Estimated by a model fitted to DFT

cubic Y2O3, C_O substitution paired with Mg replacing an Y atom by ML-predicted HSE06 -> pair binding energy at total charge -3 -0.64 eV
wurtzite GaN, first-neighbour pair formed by one Hf atom in place of a host Ga atom and Al on the Ga sublattice by ML-predicted HSE06 -> defect-pair binding energy for Al_Ga(0) + Hf_Ga(+1) → Al_Ga–Hf_Ga(+1) 0.02 eV
rhombohedral LaAlO3 (R-3c), complex of iron replacing a lanthanum atom and silicon in place of one oxygen atom by estimated HSE06 -> binding energy of the pair in charge state +1 2.75 eV
fluorite CaF2, F vacancy next to a C_i interstitial by ML-HSE06 (remark: shallow levels aren't counted) -> E(+3/+2) − E_VBM 3.38 eV
HfZrO4 (Pc), Li substituting for Zr adjacent to the Fe_i defect, an ordered alloy by ML-HSE06 -> pair binding energy (Li_Zr(-3) + Fe_i(+1) → Li_Zr–Fe_i(-2)) 1.47 eV
diamond (C), Lu_C-Li_i pair by ML-estimated HSE06 (remark: shallow levels aren't counted) -> thermodynamic +2/+1 level above the valence band 0.57 eV
β-Si3N4, Na atom at an interstitial site beside C on the Si site by surrogate HSE06 -> binding energy (positive if they attract) (C_Si(-1) + Na_i(+1) → C_Si–Na_i(0)) 1.9 eV
TaC (Fm-3m), Au hopping via vacancies, rock-salt, on Ta's site, paired with a vacancy of Ta by ML-r2SCAN -> activation energy for migration 4.49 eV
zinc-blende GaP, interstitial C next to a vacancy left by a missing Ga atom by surrogate HSE06 -> charge-conserving binding energy for v_Ga(-1) + C_i(+1) → v_Ga–C_i(0) 3.36 eV
β-Ga2O3 (C2/m), one Mo atom in place of a host Ga atom directly beside an extra Ga atom between lattice sites by ML-HSE06 (remark: shallow levels aren't counted) -> thermodynamic +3/+2 level above the valence band 3.36 eV
wurtzite AlN (P63mc), Be interstitial next to a Li_i interstitial by estimated HSE06 (remark: shallow levels aren't counted) -> transition level above valence band (+3/+1) 3.14 eV
BeO (P63mc), diffusing Br interstitials with charge +3, wurtzite by ML-r2SCAN -> long-range migration barrier 2.58 eV
wurtzite ZnO (P63mc), F interstitial beside the Zn vacancy by surrogate HSE06 (remark: shallow levels aren't counted) -> -2/-3 thermodynamic level below the CBM 0.22 eV
TiO2, Co_i in charge state +1, anatase by ML-predicted r2SCAN -> long-range migration barrier 0.82 eV
o-HfO2 (Pca21), La on Hf's site next to Se on O's site by ML-HSE06 -> binding energy of the -1 complex 0.26 eV
zinc-blende GaSb, single Br atom replacing Sb in the first coordination shell of an interstitial Ni atom by surrogate HSE06 -> binding energy for E_F pinned at mid-gap 0.13 eV
orthorhombic Si2N2O, I_O substitutional defect paired with the Li interstitial at nearest-neighbour distance by ML-estimated HSE06 -> binding energy (positive if they attract) (I_O(-1) + Li_i(-1) → I_O–Li_i(-2)) 0.15 eV
Si-I, complex of an extra Co atom between lattice sites and I on the Si sublattice at nearest-neighbour separation by estimated HSE06 -> energy lowering upon pairing, I_Si(0) + Co_i(+1) → I_Si–Co_i(+1) 0.5 eV
hexagonal La2O3, Sr on La's site next to Zn on La's site by ML-predicted HSE06 -> binding energy of the pair in charge state 0 0.53 eV
zinc-blende ZnS, Co on interstitial sites, q = 0 by estimated HSE06 -> long-range migration barrier 0.44 eV
HfSiO4 (I41/amd), Ge in place of one Si atom paired with substitutional Sr on the Hf sublattice by ML-predicted HSE06 (remark: shallow levels aren't counted) -> E(-2/-4) − E_VBM 6.47 eV
WS2 (P63/mmc), interstitial tin diffusion, bulk 2H, charge 0 by ML-estimated HSE06 -> long-range migration barrier 1.18 eV
monoclinic ZrO2, nearest-neighbour pair of one C atom in place of a host O atom and an interstitial N atom by ML-HSE06 (remark: shallow levels aren't counted) -> +3/+2 thermodynamic level (from VBM) 2.89 eV
bixbyite Sc2O3, nearest-neighbour pair of the Ta-on-Sc substitution and substitutional Si on the O site by estimated HSE06 -> binding energy associated with Si_O(-2) + Ta_Sc(+2) → Si_O–Ta_Sc(0) 2.49 eV